* LaMgCu<sub>2</sub>In<sub>2</sub> in P-3m1, trigonal: ML-DFT-r2SCAN transverse sound speed 2.23 km/s
* RuIrSe<sub>6</sub> in R-3, rhombohedral: ML-DFT-r2SCAN transverse sound speed 2.47 km/s
* Ca<sub>4</sub>SbNTe in Cmcm, orthorhombic: ML-r²SCAN+rVV10 transverse sound speed 3.02 km/s
* V<sub>3</sub>P<sub>5</sub> in Cm, monoclinic: ML-DFT-r2SCAN transverse sound speed 5.18 km/s
* CaAl<sub>2</sub>Cu<sub>5</sub> in I4/mmm, tetragonal: ML-DFT-r2SCAN transverse sound speed 2.52 km/s
* Mg<sub>2</sub>Ti<sub>3</sub>Al<sub>3</sub>Zn<sub>7</sub>In<sub>8</sub> in P4/nmm, tetragonal: ML-DFT-r2SCAN transverse sound speed 2.47 km/s
* CuSb(PO<sub>4</sub>)<sub>2</sub> in P2<sub>1</sub>/m, monoclinic: ML-DFT-r2SCAN transverse sound speed 2.79 km/s
* CoScCr<sub>4</sub>S<sub>8</sub> in F-43m, cubic: ML-DFT-r2SCAN transverse sound speed 2.95 km/s
* Ca3Ag4Zn2 in C2/m: ML-DFT-r2SCAN transverse sound speed 1.72 km/s
* Sr<sub>9</sub>Y<sub>2</sub>Al<sub>8</sub>Sn<sub>12</sub>Ge in P-4m2, tetragonal: ML-DFT-r2SCAN transverse sound speed 2.24 km/s
* Sr3Ru3AsP2 in P-62m: ML-DFT-r2SCAN transverse sound speed 2.72 km/s
* SrPd<sub>4</sub>Al<sub>2</sub> in I4/mmm, tetragonal: ML-DFT-r2SCAN transverse sound speed 2.22 km/s
* Sr<sub>2</sub>NiIrO<sub>6</sub> in C222<sub>1</sub>, orthorhombic: ML-DFT-r2SCAN transverse sound speed 2.80 km/s
* Sr<sub>5</sub>Pd<sub>4</sub>Ga in P4/mmm, tetragonal: ML-DFT-r2SCAN transverse sound speed 1.84 km/s
* (NO)(BF<sub>4</sub>) in P2<sub>1</sub>2<sub>1</sub>2<sub>1</sub>, orthorhombic: ML-DFT-r2SCAN transverse sound speed 2.21 km/s
* MgNi2 in Fd-3m: ML-DFT-r2SCAN transverse sound speed 3.36 km/s